# A fitted model's guesses for known or invented materials (not simulated directly)

hexagonal CaCuAs (space group P-6m2) by ML-r2SCAN meta-GGA -> reflectance (450 nm) 46.4 %
orthorhombic CaLaY4 (space group Pmmm) by ML-r2SCAN meta-GGA -> reflectance (450 nm) 56.2 %
hexagonal Hf3Co24Rh8Au (space group P-6m2) by ML-r2SCAN meta-GGA -> reflectance (450 nm) 59.1 %
orthorhombic LaAg5Al7 (space group Imm2) by ML-r2SCAN meta-GGA -> reflectance (450 nm) 64.3 %
trigonal Sc4ZrN2 (space group P-3m1) by ML-r2SCAN meta-GGA -> reflectance (450 nm) 33.4 %
orthorhombic HfPdAl2 (space group Cmcm) by ML-r2SCAN meta-GGA -> reflectance (450 nm) 50.0 %
orthorhombic Ca3Ni2Zn4P6 (space group Immm) by ML-r2SCAN meta-GGA -> reflectance (450 nm) 37.5 %
hexagonal VAu2Zn3 (space group P6/mmm) by ML-r2SCAN meta-GGA -> reflectance (450 nm) 53.4 %
monoclinic Pt2BiTe (space group Cm) by ML-r2SCAN meta-GGA -> reflectance (450 nm) 57.4 %
orthorhombic MgIn5Si2 (space group Immm) by ML-r2SCAN meta-GGA -> reflectance (450 nm) 77.3 %
orthorhombic Ca2AuAsSi2 (space group Fmmm) by ML-r2SCAN meta-GGA -> reflectance (450 nm) 43.6 %
orthorhombic Fe4Ag (space group Fmmm) by ML-r2SCAN meta-GGA -> reflectance (450 nm) 50.4 %
cubic Co2PtPd (space group F-43m) by ML-r2SCAN meta-GGA -> reflectance (450 nm) 63.0 %
La6Mg2Br (space group Fm-3m) by ML-r2SCAN meta-GGA -> reflectance (450 nm) 57.6 %
rhombohedral CaNa4Sn3Te8 (space group R-3m) by ML-r2SCAN+rVV10 -> reflectance (450 nm) 37.1 %
CuIr6Mo3Zn (space group P-6m2) by ML-r2SCAN meta-GGA -> reflectance (450 nm) 62.5 %